ML estimates for materials that may not exist:

[ML-r²SCAN] Ba₆In₂BRh₃ (space group Amm2, no. 38): ε2^inter(2 eV) = 13.3
[ML-r²SCAN] Eu4NiPt3 (space group Pmm2): ε2^inter(2 eV) = 15.4
[ML-r²SCAN] La₂PtAg (space group Pnma, no. 62): ε2^inter(2 eV) = 11.5
[ML-r²SCAN] ZrGa₂Al₆ (space group C2/m, no. 12): ε2^inter(2 eV) = 42.5
[ML-r²SCAN] Ti3ZrC4 (space group Pm-3m): ε2^inter(2 eV) = 16.3
[ML-r²SCAN] ZnCu4Pd13Pt4 (space group R3m): ε2^inter(2 eV) = 17.6
[ML-r²SCAN] YbPdAl (space group Pnma): ε2^inter(2 eV) = 16.0
[ML-r²SCAN] Ca₁₅Al₃₅In₆Ga₄ (space group R3m, no. 160): ε2^inter(2 eV) = 28.3
[ML-r²SCAN] Ti3CO (space group Cmcm): ε2^inter(2 eV) = 20.3
[ML-r²SCAN] Hf₈FeLa₃ (space group P4/mmm, no. 123): ε2^inter(2 eV) = 21.6
[ML-r²SCAN] Sr2AuIn2 (space group Amm2): ε2^inter(2 eV) = 11.2
[ML-r²SCAN] ScNi₂Pt (space group P4/mmm, no. 123): ε2^inter(2 eV) = 38.8
[ML-r²SCAN] Ca₄YTi₃O₁₂ (space group Im3̄m, no. 229): ε2^inter(2 eV) = 0.192
[ML-r²SCAN] Sr2PtAs2 (space group C2/m): ε2^inter(2 eV) = 9.8
[ML-r²SCAN] Au₄Zn (space group I4/m, no. 87): ε2^inter(2 eV) = 1.94
[ML-r²SCAN] Ca₄Y₂InSi₂PtAu₁₄ (space group Pmc2₁, no. 26): ε2^inter(2 eV) = 14.3
[ML-r²SCAN] AgGaPt₂ (space group R3̄m, no. 166): ε2^inter(2 eV) = 13.3
[ML-r²SCAN] Zn₄InSi (space group F4̄3m, no. 216): ε2^inter(2 eV) = 16.6
[ML-r²SCAN] Pt₂TaTiGe₂ (space group P4̄m2, no. 115): ε2^inter(2 eV) = 14.2
[ML-r²SCAN+rVV10] Mg₂Bi (space group P4/nmm, no. 129): ε2^inter(2 eV) = 21.4
[ML-r²SCAN] MgRh4Ga3 (space group R-3m): ε2^inter(2 eV) = 17.7
[ML-r²SCAN] CaSm₃Ni₁₀B₈ (space group I4mm, no. 107): ε2^inter(2 eV) = 15.7
[ML-r²SCAN] FeCoRuSi (space group P3m1, no. 156): ε2^inter(2 eV) = 28.4
[ML-r²SCAN] La2Ag3Al6 (space group P-62m): ε2^inter(2 eV) = 20.4